Machine-learning estimates, not calculations

We ran ML-r2SCAN+rVV10 on Cmc21 WP2(021) on Fm-3m Al(100) and found that its work of separation is 1.78 J/m².
When Pca21 ZrO2(100) on P4/mbm KAlF4(001) is calculated with ML-r2SCAN+rVV10, the work of separation is 0.25 J/m².